# Neural-network predictions for known or invented materials

Calculations on the InGaP (50% In)/Al0.125Ga0.875As0.8125Sb0.1875 heterojunction, strained to InP (001) with ML-HSE06 + SOC (remark: this method failed a lab check) yield a valence-band offset (In0.5Ga0.5P minus Al0.125Ga0.875As0.8125Sb0.1875) of -0.47 eV.

Calculations on hexagonal Ir3Ni3Rh (12-30) (space group P63/m) with ML-r2SCAN yield a surface energy of 2.44 J m⁻².

With ML-r2SCAN, we obtain for LaCa3Co2 (space group C2/m) a heat of formation of 0.08 eV atom⁻¹.

With ML-r2SCAN, we obtain for hexagonal IrRhRb3I9 (space group P-6m2) a heat of formation of -0.87 eV atom⁻¹.

With ML-r2SCAN, we obtain for Bi5OsTe3 (space group C2/m) a compression modulus of 33.3 GPa.

Calculations on monoclinic W2LuNaO8 (space group P2/c) with ML-r2SCAN yield a CBM effective mass of 5.0 m0.

With ML-r2SCAN+rVV10, we obtain for rhombohedral Sb4Te3 (10-17) (space group R-3m) an electron work function of 4.36 eV.

With ML-HSE06 + SOC, we obtain for the ZnSTe (87.5% Te)/InP heterojunction, strained to InP (001) (remark: this method failed a lab check) a valence-band offset (ZnS0.125Te0.875 minus InP) of 0.43 eV.

Calculations on a-Te43As32Se20Sb5 with ML-r2SCAN+rVV10 (remark: a learned potential made the glass) yield a ΔE_form of 0.06 eV atom⁻¹.

Calculations on a-CaO-SiO2 (molar ratio 80:20) with ML-r2SCAN (remark: a learned potential made the glass) yield a static relative permittivity of 12.1.

Calculations on tetragonal VPdRbS4 (space group I4/mcm) with ML-r2SCAN yield an ε_s of 7.2.

Calculations on tetragonal ordered Mg0.5Cd0.5SiAs2 (space group I-4) with ML-HSE06 yield an ε_∞ of 9.5.

With ML-r2SCAN+rVV10, we obtain for amorphous Zn59Sn20W11Al10 oxide (remark: a learned potential made the glass) a ΔE_form of -1.90 eV atom⁻¹.

Calculations on GaCoRhC2O5 (space group Imma) with ML-r2SCAN yield a heat of formation of -1.10 eV atom⁻¹.

With ML-r2SCAN, we obtain for a Ru3Y gate on a-HfO2 (remark: a learned potential made the glass; this method failed a lab check) an effective work function of 3.67 eV.

With an ML model of a learned potential, we obtain for a-Se77Sb19Ge4 a mass density ρ_m of 4.72 g cm⁻³.

With ML-HSE06 on a learned potential's paths, we obtain for F vacancy diffusion in apatite-type Sr5P3O12F (ion charge: -1, path: the easiest) a migration barrier of 0.45 eV.

With ML-r2SCAN, we obtain for Zr3ScSiO3 (space group C2/m) a shear modulus of 81 GPa.

Calculations on a-Se51Ge34Sn15 with ML-r2SCAN+rVV10 (remark: a learned potential made the glass) yield a ΔE_form of -0.20 eV atom⁻¹.

With an ML model of a dielectric-dependent hybrid + SOC, we obtain for the β-Al1.25In0.5Ga0.25O3/β-(Al0.75In0.25)2O3 heterojunction, strained to β-Al0.75Ga1.25O3 (010) (remark: this method failed a lab check) a valence-band offset (β-Al1.25In0.5Ga0.25O3 minus β-Al1.5In0.5O3) of 0.11 eV.

Calculations on Ta(110) on Al-ended AlB2(0001) (aluminium diboride structure) with ML-r2SCAN+rVV10 (remark: this method failed a lab check) yield a work of separation W_sep of 4.59 J m⁻².

With ML-r2SCAN with HSE06's shift, we obtain for a-Al0.56Si0.44O1.43N0.19 (remark: a learned potential made the glass; this method failed a lab check) a predicted band gap energy by the Tauc method of 5.77 eV.

With ML-r2SCAN+U, we obtain for Li5Mn5O12 (space group C2/m) a CBM effective mass of 3.5 m0.

With ML-r2SCAN, we obtain for trigonal Pb2KCs3F9 (space group P-3m1) a plasma frequency of 0.81 eV.

Calculations on monoclinic Fe4Zn5Mn6Zr2N3 (space group C2) with ML-r2SCAN yield a heat of formation of -0.37 eV atom⁻¹.

Calculations on a PtSi(100)/InGaN2(010) [wurtzite (10-10)] Schottky contact with ML-r2SCAN+rVV10 with HSE06 band edges (remark: this method failed a lab check) yield a Schottky barrier Φ_n of 0.01 eV.

With ML-r2SCAN with HSE06 band edges, we obtain for CoSi in contact with 3C-SiC(110) (remark: this method failed a lab check) a Schottky barrier Φ_n of 0.60 eV.

With an ML model of the study of adsorption in HSE06 (starting from r2SCAN's structures), we obtain for the (50-1) surface of Ni11Ga20C4Au4Zn3 (space group C2/m) an E_ad of H using HSE06 of -0.51 eV.

Calculations on a neutral S vacancy in Rb2PdS2 (space group Cmc21) (S-rich) with ML-r2SCAN yield an E_form of 2.76 eV.

With ML-r2SCAN+rVV10, we obtain for a-Al2O3-La2O3 (42 mol% La2O3, balance Al2O3) (remark: a learned potential made the glass) a ΔE_form of -3.47 eV atom⁻¹.

With ML-r2SCAN+D3, we obtain for amorphous Ge30As25S45 (remark: a learned potential made the glass) an energy of formation per atom of -0.12 eV atom⁻¹.

With ML-r2SCAN+rVV10, we obtain for orthorhombic In4IrEu (131) (space group Cmcm) a surface energy of 1.06 J m⁻².